Approximate values from a learned model for possibly hypothetical materials

Q: What does ML-HSE06 give for MgAs$_{2}$(101) (P4$_{3}$2$_{1}$2, #96) (from the bulk band edges)?
A: The ionization energy is 5.3 eV.

Task: estimate the ML-r2SCAN result for BaLi2NbS4 (P21).
Answer: estimated E$_{g}$ 0.2 eV

Q: What does ML-r2SCAN give for (TiO$_{2}$)$_{0.44}$(MgO)$_{0.44}$(SiO$_{2}$)$_{0.12}$ glass (remark: a learned potential made the glass)?
A: The static relative permittivity ε$_{r}$ is 16.

Task: estimate the ML-r2SCAN result for RbKMnV$_{2}$O$_{7}$ (P$\bar{6}$m2, #187).
Answer: K$_{0}$ 54 GPa

Task: estimate the ML-r2SCAN+rVV10 result for Nb$_{31}$Ge$_{51}$Se$_{14}$S$_{4}$ glass (at.%) (remark: a learned potential made the glass).
Answer: Young's modulus of elasticity 88 GPa

Task: estimate the ML-r2SCAN result for Zr$_{6}$TaIn$_{5}$ (Pccn, #56).
Answer: intrinsic resistivity at 300 K 72 micro-ohm cm

Q: What does ML-r2SCAN give for Ta$_{21}$Be$_{3}$Nb$_{24}$B$_{32}$(001) (Amm2, #38)?
A: The surface energy γ is 3.5 J/m².

Task: estimate the ML-r2SCAN result for BaLa$_{2}$GeN$_{4}$ (Cmcm, #63).
Answer: effective mass of a hole (m*$_{h}$) 1.7 m0

Task: estimate the ML-r2SCAN+rVV10 result for monolayer ZrS2 on Cr(110).
Answer: unrelaxed work of adhesion 2.9 J/m²

Q: What does ML-r2SCAN+rVV10 give for 2L-Mg$_{3}$Si$_{4}$O$_{10}$(OH)$_{2}$ (remark: this method failed a lab check)?
A: The interfacial work of separation is 0.25 J/m².

Task: estimate the ML-r2SCAN+U result for Ca$_{2}$BiWO$_{6}$ (Fm$\bar{3}$m, #225).
Answer: estimated E$_{g}$ 0.6 eV

Task: estimate the ML-r2SCAN with HSE06 band edges result for a $\mathrm{Si_{P}}$ center in SrAgP (P6$_{3}$/mmc, #194) (remark: further charges may be stable).
Answer: E(0/-1) - E$_{VBM}$ 0.0 eV

Task: estimate the ML-r2SCAN+rVV10 with HSE06 band edges result for P63/mmc InSe(0001) on I4/mmm Ba4Sb2O(001).
Answer: barrier height for holes going from the film to the substrate -1.3 eV

Task: estimate the ML-HSE06 + spin-orbit coupling result for an AlGaSb (Al content 6.25%)/In$_{0.75}$Al$_{0.0625}$Ga$_{0.1875}$As heterostructure grown on GaSb(110) (remark: this method failed a lab check).
Answer: barrier height for electrons going from the first layer to the second layer -1.0 eV

Task: estimate the ML-r2SCAN+rVV10 with HSE06 band edges result for Cu$_{2}$GeSe$_{3}$(010) on CaTiO$_{3}$(001).
Answer: barrier height for holes going from the film to the substrate 3.3 eV

Q: What does ML-r2SCAN give for IrO$_{2}$/Ga$_{2}$AsSb(001)?
A: The energy per unit interface area is -1.8 J/m².

Task: estimate the ML-r2SCAN result for Pt3Re on amorphous Al2O3 with 7 O/nm² between them (remark: a learned potential made the glass; this method failed a lab check).
Answer: eWF 6.4 eV

Q: What does ML-r2SCAN give for amorphous SiO2/HfO2 with an oxide layer of 75% Sn and 25% Ba (remark: a learned potential made the glass; this method failed a lab check; the HfO2 is largely crystalline)?
A: The ΔV$_{T}$ is -0.44 V.

Q: What does ML-r2SCAN+rVV10 with HSE06 band edges give for a $\mathrm{Sc_{Al}}$ center in aluminum antimonide (remark: further charges may be stable)?
A: The E(+1/0) - E$_{VBM}$ is 0.0 eV.

Q: What does ML-r2SCAN give for Sr$_{5}$Al$_{30}$Si$_{2}$Rh$_{3}$ (F$\bar{4}$3m, #216)?
A: The shear modulus G is 51 GPa.

Task: estimate the ML-r2SCAN result for Rb2CdH4 (Pnma).
Answer: conduction-band effective mass 0.7 m0

Task: estimate the ML-r2SCAN+U result for Mn3Ge2O5 (C2/c).
Answer: enthalpy of formation -1.6 eV/atom

Q: What does ML-HSE06 give for Cs$_{3}$TiSe$_{2}$Te$_{2}$ (Fmm2, #42)?
A: The estimated E$_{g}$ is 1.5 eV.

Task: estimate the ML-r2SCAN result for BaRhHf$_{7}$O$_{16}$ (P2$_{1}$, #4) (calculated at 300 K).
Answer: isotopically pure lattice thermal conductivity 2.9 W/mK